Estimates for ideal, clean interfaces

formula; functional; remark; work of separation W_sep [J m-2]
hexagonal CdS(10-10) with a TaRu(111) overlayer; ML-r2SCAN+rVV10; this method failed a lab check: work of separation; 2.03
Rb2HgO2(001) with a SrTiO3(110) overlayer; ML-r2SCAN+rVV10; -; 0.27
LaYO3(001) with an YbHg(110) overlayer; ML-r2SCAN+rVV10; this method failed a lab check: work of separation; 1.66
Ca(001) on SiO2(100) (rutile structure); ML-r2SCAN+rVV10; this method failed a lab check: a work of adhesion's change between two substrates; 0.86
hexagonal ZnS(0001)A with a Tm2O2S(0001) overlayer; ML-r2SCAN+rVV10; -; 1.01
P-3m1 MgAl2C2(0001) on P63mc ZnO(11-20); ML-r2SCAN+rVV10; -; 1.87
LaGa2(10-12) with a Ta2B(211) overlayer; ML-r2SCAN+rVV10; -; 2.91
GdAlO3(001) with a TaRuSb(110) overlayer; ML-r2SCAN+rVV10; -; 1.61
Rb2Te(111) with a Tc(0001) overlayer; ML-r2SCAN+rVV10; this method failed a lab check: work of separation; 0.88
ScN(100) with a CaMg2Bi2(0001) overlayer; ML-r2SCAN+rVV10; -; 0.85
cubic C(100) with a Hf3Si2(100) overlayer; ML-r2SCAN+rVV10; this method failed a lab check: work of separation; 4.76
ZnV2O6(10-1) with a BaTe2(100) overlayer; ML-r2SCAN+rVV10; -; 0.67